Estimated by a model fitted to DFT

Compound, Functional, Remark, Work of separation [J/m²]
film of orthorhombic antiperovskite Sr₃SiO (100) on cubic CsAu (110), surrogate r2SCAN+rVV10, -, 0.7
Os (0001) bonded to zircon-type YVO₄ (100), surrogate r2SCAN+rVV10, this method failed a lab check: a work of adhesion's change between two substrates, 1.1
film of orthorhombic V₂B₃ (010) on β-Mn-type Mo₃Al₂C (100), surrogate r2SCAN+rVV10, -, 5.6
film of orthorhombic Ti₃B₄ (001) on tetragonal RbN₃ (101), surrogate r2SCAN+rVV10, this method failed a lab check: work of separation, 0.6
R-3m NaInSe2(01-12) on I41/a SrZnF4(112), surrogate r2SCAN+rVV10, -, 0.8
P213 PdGa(111) on P63/mmc AuSn(0001), surrogate r2SCAN+rVV10, -, 2.4
Pm-3m Cu3Au(110) on P-3m1 Ag2BaS2(0001), surrogate r2SCAN+rVV10, this method failed a lab check: work of separation, 1.8
Cmcm Zr3AlN(001) on I4/mcm Ta5Si3(101), surrogate r2SCAN+rVV10, -, 4.1
film of cubic MgRh₂O₄ (110) on hexagonal SrAs (101̄0), surrogate r2SCAN+rVV10, -, 3.4
Ir (111) bonded to scheelite-type BaWO₄ (001), surrogate r2SCAN+rVV10, this method failed a lab check: a work of adhesion's change between two substrates, 0.8
film of tetragonal NbP (001) on trigonal SiO₂ (101̄1), surrogate r2SCAN+rVV10, this method failed a lab check: work of separation, 3.2
film of hexagonal Nb₃S₄ (101̄0) on hexagonal BaAg₅ (112̄1), surrogate r2SCAN+rVV10, -, 1.4
film of cubic LaMg₂ (111) on L21 Co₂MnSn (110), surrogate r2SCAN+rVV10, -, 2.5
I4/mmm VNi3(112) on P63/mmc Pt2B(0001), surrogate r2SCAN+rVV10, -, 4.6
film of antiperovskite Na₃OCl (100) on tetragonal AgAlSe₂ (101), surrogate r2SCAN+rVV10, -, 1.1
film of hexagonal YGa₂ (112̄0) on rhombohedral Sb₂TeSe₂ (0001), surrogate r2SCAN+rVV10, this method failed a lab check: work of separation, 0.7
film of orthorhombic Co₂Si (101) on tetragonal Rb₂HgO₂ (110), surrogate r2SCAN+rVV10, this method failed a lab check: work of separation, 1.3
film of orthorhombic NbB (001) on trigonal SnS₂ (0001), surrogate r2SCAN+rVV10, this method failed a lab check: work of separation, 2.4
film of orthorhombic BaAu₂P₄ (001) on orthorhombic PtO₂ (010), surrogate r2SCAN+rVV10, -, 2.6
I41md TaP(101) on P42/mnm IrO2(100), surrogate r2SCAN+rVV10, -, 3.7
P-3m1 Ta2C(10-10) on Pm-3n W(100), surrogate r2SCAN+rVV10, -, 6.8
film of hexagonal ZrB₂ (101̄1) on hexagonal Tc (0001), surrogate r2SCAN+rVV10, -, 4.4
film of trigonal Er₂O₂Se (011̄1) on monoclinic GdNbO₄ (010), surrogate r2SCAN+rVV10, -, 0.9
Al (111) bonded to scheelite-type BaWO₄ (001), surrogate r2SCAN+rVV10, this method failed a lab check: a work of adhesion's change between two substrates, 0.6
film of NaCl-type NdTe (100) on orthorhombic GeS (100), surrogate r2SCAN+rVV10, this method failed a lab check: work of separation, 0.7
film of orthorhombic YGe₃ (021) on tetragonal Zr₅Te₄ (100), surrogate r2SCAN+rVV10, -, 1.3
film of TaN (112̄0) (P6̄m2) on α-Ga (100), surrogate r2SCAN+rVV10, -, 2.7
film of L21 Co₂FeAl (111) on fcc Pb (100), surrogate r2SCAN+rVV10, -, 2.4
film of fcc Cu (100) on spinel MgSc₂S₄ (100), surrogate r2SCAN+rVV10, this method failed a lab check: work of separation, 1.2
Ce(001) on Mo2C(110) (ζ-Fe2N structure), surrogate r2SCAN+rVV10, "this method has passed no lab check, and failed one on pairs that react", 3.9
film of scheelite-type CaZnF₄ (001) on monoclinic TaON (100), surrogate r2SCAN+rVV10, -, 2.3
film of MAX-phase Ti₂AlN (0001) on orthorhombic ScGe (010), surrogate r2SCAN+rVV10, -, 3